Estimates, from a fitted model

# ML-estimated volume per atom [Å^3]; ML-estimated bulk modulus [GPa]; ML-estimated highest phonon frequency [cm⁻¹]
FeCrBi₂S₆ is 21.2, 50, 345
MnGa₃NaC₃ (space group R-3) is 13.52, 90, 878
H4CoC2Cl is 10.64, 17, 3206
Bi₂Ge₀.₇₄Sn₀.₂₆O₅ is 14.72, 74, 839
Rh₂Na₂Mg₃F₁₄ is 12.12, 61, 624
Ag₂As₉S₉Br₂N₃ is 22.2, 21, 793
SrCuBRh₂ is 15.76, 120, 554
AsSiSe is 24.4, 22, 492
RhLi₂H₆ is 7.84, 35, 1973
Dy2Mg17 is 24.0, 40, 290
YPSe2H6O11 is 11.27, 36, 2322
Ga₅B₄Ir₂ (space group C2/m) is 12.10, 170, 700
Ag4GeTe4 is 27.6, 31, 218
CdH₁₀Se₃SCl₂O₂ is 14.65, 18, 2676
RbClN₄ is 22.2, 13, 1403
BPb₆BrO₁₀ is 17.00, 53, 1062
Ga₆Rb₃F₁₉ is 13.79, 58, 609
Ba₃SbCu₄Se₆O is 23.6, 48, 425
Ce₀.₉₅Y₀.₀₅ is 33.1, 21, 194
Lu2O7Ru2 (space group Fd-3m) is 11.60, 210, 725
BaTiGe₃O₉ is 14.12, 100, 940
Fe₄H₆S₃Cl₈O₈ is 15.78, 21, 2211
LiGe2BO6 is 10.72, 90, 1153
Tc₂VCaO₆ is 11.01, 160, 711